Estimates, from a fitted model

Each compound, then its ML-estimated band gap energy [eV]
Ba₂GdFeSe₅ = 0.94
La4S3O4 (Amm2) = 2.74
CuGa₀.₉₁K₀.₀₉Se₂ = 1.70
K₁₀Cd₄Si₇Se₃S₂₀ = 3.15
Cs2Y2P2S9 = 3.29
CsCr₂.₈₂S₀.₁₈O₅ (C2/m, monoclinic) = 2.22
CsRbTi3P2Se9 = 1.24
CsTaTe₂O₇ = 3.93
Ho3AsSe6 = 1.31
TbMn₀.₄Zn₁.₆O₅ = 1.83
LiCo₀.₀₆Fe₀.₉₄P₂O₇ = 2.51
Y3MoO7 = 1.70
Li₃TlCl₆ = 3.48
BaAl₂GeSe₆ = 2.54
LiFeS2 = 1.19
In₀.₉₆Ga₀.₀₄As₀.₁Sb₀.₉ = 0.20
Pt0.4Fe0.6Se = 0.58
KSnPSe5 = 1.91
Y4SnN5 = 1.84
Rb4Zn2CdS9Ge2 = 3.09
C3Ga5N (P63/mmc) = 1.60
Zn₂RhNbO₆ = 2.28
YSi4H4O7 (P-1) = 6.84
AgBiTeO = 0.54
Sr₉Cr₂Co₂Au₂O₂₀ = 1.56
Gd₃TaO₇ = 4.52
ZnGa₂Si₀.₉Ge₀.₁Se₆ = 2.63
Zn₁.₉₆Mg₀.₀₄GaAgS₄ = 2.83
Rb₀.₇₅K₀.₂₅Ba₂P₅O₁₅ = 7.63
Tb₀.₁₅Bi₁.₈₅TeSe₂ = 0.36
Ca₃CoON₂ = 1.29
Al₁.₉In₀.₁Se₃ = 3.04